Provenance: each value below was estimated by a machine-learned model emulating the named method, and none was calculated or measured. Some random noise has been added.

For a system consisting of a defect pair of substitutional La and the Cr interstitial in diamond-cubic Ge (No. 227), the ML-HSE06 hybrid DFT E$_{bind}$ (neutral defects, energy cost of separating the pair) is about 1.5 eV.
Our ML-HSE06 hybrid DFT estimate of the pair binding energy for neutral defects (energy released on pairing) for Sc on La's site next to interstitial Ag in hexagonal La2O3 (P-3m1) is about 1.33 eV.
For a system consisting of Cu (111)/Ti-terminated aluminium diboride-type TiB2 (0001) with hydrogen at an areal density of 7.0 nm^-2 between film and substrate (remark: this method has passed no lab check, and failed one on pairs that react), the ML-r²SCAN+rVV10 separation energy per unit area (after relaxation, impurity kept on the side that minimizes the energy) is about 3.1 J m-2.
The relaxed separation work (lower of the values for leaving the impurity on the film or on the substrate) for Pd (111) on rutile-type SnO2 (110) with chromium at an areal density of 3.1 nm^-2 where the two meet (remark: this method failed a lab check: a work of adhesion's change between two substrates), according to ML-r²SCAN+rVV10, is 1.85 J m-2.
Note on Co on Si's site next to interstitial Hf in zinc-blende SiGe (F-43m, an ordered alloy): pair binding energy (energy cost of separating the pair) for neutral pair from neutral constituents with ML-HSE06 hybrid DFT is 2.4 eV.
In the case of the defect in α-germanium made by adding interstitial titanium to the InV cluster (remark: all defects neutral), the interstitial-to-cluster binding energy from ML-HSE06 hybrid DFT is about 2.3 eV.
Our ML-r2SCAN meta-GGA estimate of the dopant segregation energy (positive if the dopant prefers the semiconductor interior to every interface site) for tellurium at a site normally held by Si at the interface that Si (110) forms with MoN (rock salt) (remark: an idealized interface) is about -0.7 eV.
For the Ag (111)/Ta-terminated TaN (0001) (ε-TaN type) interface after the addition of an amount of oxygen equivalent to 0.38 ML (remark: not checked against measurements), we find the ML-r2SCAN meta-GGA separation energy per unit area (after relaxation, impurity kept on the side that minimizes the energy) to be about 1.1 J m-2.
Q: What is the ML-HSE06 hybrid DFT E_b for neutral pair from neutral constituents (positive means attraction) for F on O's site next to H on O's site in rutile SnO2 (P42/mnm)? A: about 1.1 eV.
For Tl (0001) on sinoite-type Si2N2O (110) with an amount of sulfur equivalent to 0.20 ML between them (remark: this method failed its lab check), the relaxed work of separation expected from ML-r²SCAN+rVV10 is 0.9 J m-2.
In the case of LaGe on Si (110) with sodium at an interstitial site at the interface (remark: an idealized interface), the interface segregation energy (lowest-energy interface site minus semiconductor bulk site) from ML-r2SCAN meta-GGA is about -1.2 eV.
Note on the defect in diamond cubic Si (Fd-3m) made by adding the tantalum interstitial to a vacancy with four Bi on neighbouring lattice sites: trapping energy (energy released when the neutral cluster binds one more neutral interstitial) with ML-HSE06 hybrid DFT is 0.5 eV.
With ML-r2SCAN meta-GGA, the best-site segregation energy (interface minus semiconductor interior) for the vanadium interstitial where a-Y0.8Ta0.2O1.7 meets SiGe3 (001) (remark: an idealized interface; a learned potential made the glass) is -2.0 eV.
The table lists the ML-HSE06 hybrid DFT Eb (positive = bound) for neutral pair from neutral constituents for N_Si-Li_Si in zinc-blende Si0.5Ge0.5 (F-43m, ordered alloy) as about 1.2 eV.
